# A fitted model's guesses for known or invented materials

At the ML-DFT-r2SCAN level, a (101)-oriented Co3 Ti4 Y1 surface [I4/mmm] shows a work function of 3.37 eV.